Crystal & Space group & System & Theory & Remark & Result \\
\hline
RuPb/amorphous ZrO$_2$ interface & - & - & ML-r²SCAN & a learned potential made the glass; this method failed a lab check & effective work function 4.21 eV \\
NaCu(SO$_4$)(OH) & P2$_1$/m & - & ML-r²SCAN & - & mean electron mass 14.8 electron masses \\
copper beryllium indium sulfide (Cu$_2$BeIn$_2$S$_5$) & Cm & La substitutional on Be (La$_{\mathrm{Be}}$) & ML-HSE06 & further charges may be stable & transition level above valence band (+1/0) 1.41 eV \\
Sc12Co6In & Im-3 & (110) surface & ML-r²SCAN & - & surface energy 1.50 J/m² \\
ML WSSe (S side down) supported on Co(10-10) & - & - & ML-r2SCAN+rVV10 with HSE06 band edges & this method failed a lab check & electron barrier 0.56 eV \\
vanadium tungsten oxide (V$_2$WO$_7$) & P-1 & (10-1) surface plane, from the bulk band edges & ML-HSE06 & - & ionization potential 7.57 eV \\
zinc chromate(VI) (ZnCrO$_4$) & Cmcm & - & ML-r²SCAN & - & static permittivity 10.1 \\
beryllium difluoride (BeF$_2$) & P4$_1$2$_1$2 & - & ML-HSE06 & - & electronic permittivity 1.86 \\
ScGe/InP(001) Schottky contact & - & - & ML-r²SCAN & - & interface energy -0.31 J/m² \\
yttrium iridium palladium germanide (Y$_3$Ir$_2$PdGe$_3$) & P-62m & - & ML-r²SCAN & - & bulk modulus 132 GPa \\
bichromate of potash (K$_2$Cr$_2$O$_7$) & C2/c & - & ML-r²SCAN & - & bulk modulus 22.2 GPa \\
monolayer h-BN on Mo(111) & - & - & ML-r2SCAN+rVV10 & - & unrelaxed work of separation 0.52 J/m² \\
Ca$_2$MgAg intermetallic & P4/mmm & - & ML-r²SCAN & - & mean linear thermal expansion at 300 K 20.0 ppm/K \\
Pt(001)/Mo$_2$B(101) & - & - & ML-r2SCAN+rVV10 & this method failed a lab check & work of separation 5.25 J/m² \\
AcLa2Y2CrSb2O14 & P1 & - & ML-r2SCAN+U & - & mean electron mass 1.60 electron masses \\
FeOs$_8$ intermetallic & I4/mmm & (301) surface plane & ML-RPBE & - & adsorption energy of Cl by RPBE -1.02 eV \\
Ni5GaSe & P4/mmm & - & ML-r²SCAN & - & resistivity at 300 K 33.2 μΩ cm \\
a-Ge$_{45}$Se$_{35}$In$_{20}$ & - & - & ML-r²SCAN & a learned potential made the glass & static dielectric constant 26.1 \\
amorphous Lu0.8Si0.2O0.97N0.42 on Ge7Sn & - & - & ML-r2SCAN with hybrid band edges & a learned potential made the glass; this method failed a lab check & electron barrier 2.76 eV \\
PbTi(BO$_3$)$_2$ & R-3 & - & ML-DD-r2SCANH with spin-orbit coupling & - & predicted band gap 4.50 eV \\
junction between GaSb and Al$_{0.625}$Ga$_{0.375}$Sb on a (110) GaSb substrate & - & - & ML-HSE06 with spin–orbit coupling & this method failed a lab check & hole barrier from the first layer into the second 0.27 eV \\
Ti$_2$RhPd$_5$ intermetallic & Pbam & (010) surface plane & ML-r²SCAN & - & work function 4.38 eV \\
amorphous La82Ta18 oxynitride with 83% N & - & - & ML-r2SCAN with HSE06's shift & a learned potential made the glass; this method failed a lab check & predicted Tauc gap 2.75 eV \\
ML BiOI supported on RhTe$_2$ & - & - & ML-r2SCAN+rVV10 with HSE06 band edges & this method failed a lab check & electron barrier 0.19 eV \\
Y2CrNi3Cl15 & P-1 & - & ML-r²SCAN & - & static permittivity 6.26 \\
MgFeP$_4$O$_{12}$ & C2/c & (310) surface plane, from the bulk band edges & ML-r2SCAN+U & - & ionization potential 6.86 eV \\
Mn$_2$NiAs$_4$O$_{13}$ & C2 & - & ML-HSE06, on the structure from r2SCAN+U & - & electronic permittivity 3.31 \\
YPd$_3$Au$_4$ intermetallic & Immm & (011) surface plane & ML-r²SCAN & - & work function 4.82 eV \\
SrYPt$_2$ intermetallic & P4/mmm & - & ML-r²SCAN & - & resistivity at 300 K 9.6 μΩ cm \\
strontium cobalt gallium boride (SrCo$_2$Ga$_2$B) & P4/mmm & - & ML-r²SCAN & - & shear modulus 76 GPa \\
Au(001)/Hf-terminated SrHfO$_3$(101) & - & - & ML-r2SCAN+rVV10 with HSE06 band edges & - & electron barrier 3.12 eV \\
La$_{31}$Sc$_3$AlPt$_3$ intermetallic & P-3m1 & - & ML-r²SCAN & - & predicted band gap 0.00 eV \\